| Formula | Symmetry | Case | Method | Remark | Result |
|---|---|---|---|---|---|
| amorphous SiO2/HfO2 with a mixed-oxide dipole layer (75% V, 25% Ga) | - | - | ML-DFT (r2SCAN) | a learned potential made the glass; this method failed a lab check; the HfO2 is largely crystalline | threshold voltage shift ΔV_th -0.105 V |
| interface of In0.0625Al0.1875Ga0.75N with GaN (substrate: Al0.25Ga0.75N(0001)) | - | - | ML-HSE06+SOC | this method failed a lab check | VBO (In0.0625Al0.1875Ga0.75N relative to GaN) -0.05 eV |
| MgSO2 | P-1, No. 2 | neutral O vacancy (VO), O-rich conditions | ML-DFT (r2SCAN) | - | formation enthalpy 3.63 eV |
| SrCrF5 | I4_1/acd, No. 142 | - | ML-r2SCAN+U | - | valence-band hole effective mass 22.0 mₑ |
| Cs2MgS3 | P-1, No. 2 | 300 K | ML-DFT (r2SCAN) | - | κ_lat without phonon-isotope scattering 0.62 W/m·K |
| V2Mo2O11 | C2, No. 5 | - | ML-r2SCAN+rVV10 | - | estimated electronic band gap 1.77 eV |
| CdS0.8125Se0.1875/Cd0.6875Mg0.3125S0.75Te0.25 on GaAs(001) | - | - | ML-HSE06+SOC | this method failed a lab check | CBO (Cd0.6875Mg0.3125S0.75Te0.25 relative to CdS0.8125Se0.1875) 0.44 eV |
| Zn7FeSe2O12 | P4/mmm, No. 123 | - | ML-r2SCAN+U and HSE06 | - | ε(0) 13.2 |
| SrPr2ZnO5 | I4/mcm, No. 140 | (112) surface, from the bulk band edges | ML-DFT (r2SCAN) | 4f levels left out | IP 5.06 eV |
| MnAlTaO6 | P4_2nm, No. 102 | 300 K | ML-r2SCAN+U | - | κ_lat without phonon-isotope scattering 13.8 W/m·K |
| In2TeSe2 | I4_1md, No. 109 | As atom occupying a Te lattice site (AsTe) | ML-r2SCAN+rVV10 with HSE06 band edges | further charges may be stable | ε(0/-1) − E_v 0.89 eV |
| interface of AlxGa1−xN (x = 0.1875) with CdxZn1−xO (x = 0.0625) (substrate: GaN(0001)) | - | - | ML-HSE06+SOC | this method failed a lab check | VBO (Al0.1875Ga0.8125N relative to Cd0.0625Zn0.9375O) -0.28 eV |